Estimates from a network trained on simulations for materials that may not exist.

a-Si20.4Nb8.8Bi3.2O67.6
functional: ML-r2SCAN+rVV10
remark: a learned potential made the glass
mass density: 3.33 g/cm3

gallia (Ga2O3) (C2/m), nickel replacing gallium
functional: ML-r2SCAN with HSE06 band edges
remark: further charges may be stable
(0/-) acceptor level above the valence band: 2.16 eV

Hf3Zr9Ge2N5 (P4/nmm), (110) surface
functional: ML-r²SCAN
DFT-r2SCAN adsorption energy of atomic nitrogen: -3.19 eV

WN on a Si(001) substrate
functional: ML-r²SCAN
interface energy: -1.54 J m-2

Nb2V5W2 (P-1)
functional: ML-r²SCAN
elastic shear modulus: 51 GPa

Ca3Y2Sb4 (Pnma)
functional: ML-HSE06 with spin-orbit coupling where it matters, over all directions
effective mass of electrons: 0.49 mₑ

CsHfVO5 (P-1), Hf vacancy, in the growth that favours it most
functional: ML-r2SCAN with HSE06 band edges
remark: further charges may be stable
defect formation energy at mid-gap: 5.18 eV

Tl2Se2O7 (C2/c)
functional: ML-HSE
high-frequency dielectric constant: 3.24

ZnPdF6 (R-3), V on Zn's site
functional: ML-HSE
remark: further charges may be stable
(+/0) donor level above the valence band: 2.34 eV

P-43m Cu3VSe4(110) on P63mc InN(10-10)
functional: ML-r2SCAN+rVV10 with HSE06 band edges
VBO (Cu3VSe4 − InN): 0.58 eV

NbVInC (P4/mmm)
functional: ML-r²SCAN
formation energy: -0.37 eV atom⁻¹

SrCuGe2 (Imma)
functional: ML-r²SCAN
formation energy: -0.41 eV atom⁻¹

SrSnW2O9 (P42/mcm)
functional: ML-r2SCAN, quasi-harmonic to first order
mean linear thermal expansion coefficient at 300 K from r2SCAN: 5.9 ppm/°C

CoGa3 on SiGe(110)
functional: ML-r²SCAN
interface energy: 0.86 J m-2

amorphous B0.6Ba0.4O1.11N0.12 on GaN
functional: ML-r2SCAN with hybrid band edges
remark: a learned potential made the glass; this method failed a lab check
conduction band offset (B0.6Ba0.4O1.11N0.12 relative to GaN): 2.27 eV

MgHf2Mo (P4/mmm)
functional: ML-r²SCAN
incompressibility: 96 GPa